Task: estimate the ML-HSE result for the (010) surface plane of Ba2CaIn2O6 (C2/c, monoclinic) (from the bulk band edges).
Answer: IP 4.86 eV

Task: estimate the ML-HSE06 with spin-orbit coupling where it matters, averaged at 300 K, over all directions result for HfCa7N6 (P1, triclinic).
Answer: average effective mass of holes with the HSE06 hybrid functional 3.5 mₑ